compound; space group; functional; formation energy [eV/atom]
BiO2(Se3H12N2)(SO4)2·H2O; P2/c, No. 13; ML-r²SCAN+rVV10; -0.84